Learned estimates of DFT results for possibly hypothetical materials (not simulated directly)

We ran ML-r²SCAN on AuBiPd$_3$ (space group P2$_1$/m) and found that its rms band velocity at the Fermi level is 5.82 ×10⁵ m/s.
When Al$_2$Ca$_4$CuZn (space group R$\bar{3}$m) is calculated with ML-r²SCAN, the rms band velocity at the Fermi level is 5.96 ×10⁵ m/s.
We ran ML-r²SCAN on B$_4$La$_4$Pd$_8$Pt$_3$Si$_3$ (space group P3) and found that its rms band velocity at the Fermi level is 3.51 ×10⁵ m/s.
When GaHf$_3$Se$_8$Zr (space group R3m) is calculated with ML-r²SCAN, the rms band velocity at the Fermi level is 3.60 ×10⁵ m/s.
We ran ML-r²SCAN on Cu$_2$F$_6$V (space group P4$_2$/mnm) and found that its rms band velocity at the Fermi level is 0.649 ×10⁵ m/s.
When Y2Pd4ZnGa3 (space group P-4m2) is calculated with ML-r²SCAN, the rms band velocity at the Fermi level is 5.33 ×10⁵ m/s.
When Ba$_2$Sc$_2$Si$_3$ (space group Cmcm) is calculated with ML-r²SCAN, the rms band velocity at the Fermi level is 2.42 ×10⁵ m/s.
We ran ML-r2SCAN+rVV10 on Zn8PtN4 (space group R-3m) and found that its rms band velocity at the Fermi level is 5.23 ×10⁵ m/s.
When Au$_2$BaGe$_3$ (space group Cmcm) is calculated with ML-r²SCAN, the rms band velocity at the Fermi level is 5.68 ×10⁵ m/s.
We ran ML-r²SCAN on CaPdZn$_6$ (space group P4/mmm) and found that its rms band velocity at the Fermi level is 8.4 ×10⁵ m/s.
When MoZr (space group Pmmn) is calculated with ML-r²SCAN, the rms band velocity at the Fermi level is 4.38 ×10⁵ m/s.
When Ca$_3$Co$_2$Ga$_2$Pd$_4$Y (space group P$\bar{4}$m2) is calculated with ML-r²SCAN, the rms band velocity at the Fermi level is 3.64 ×10⁵ m/s.
We ran ML-r2SCAN+rVV10 on Cu$_3$Sb$_4$Ti$_3$ (space group P4/mmm) and found that its rms band velocity at the Fermi level is 3.07 ×10⁵ m/s.
We ran ML-r²SCAN on La$_2$ScZn (space group I4/mmm) and found that its rms band velocity at the Fermi level is 3.35 ×10⁵ m/s.
We ran ML-r²SCAN on As$_3$IrPt$_2$ (space group Cmmm) and found that its rms band velocity at the Fermi level is 6.48 ×10⁵ m/s.
When Mo$_6$PbS$_4$Sr$_4$ (space group P4/m) is calculated with ML-r²SCAN, the rms band velocity at the Fermi level is 3.55 ×10⁵ m/s.